trigonal Na$_{14}$Ge$_2$O$_9$ (2-1-11) [P-3], from the bulk band edges
functional: ML-r²SCAN+U
IP: 2.53 eV

orthorhombic TeS$_3$ (010) [P2$_1$2$_1$2$_1$], from the bulk band edges
functional: ML-r²SCAN
IP: 5.74 eV

orthorhombic Be$_2$GaO$_2$(BO$_3$) [Imma], (110) slab, from the bulk band edges
functional: ML-HSE
IP: 8.18 eV

rhombohedral SrWF$_6$ (10-10) [R-3m], from the bulk band edges
functional: ML-r²SCAN+U
IP: 6.05 eV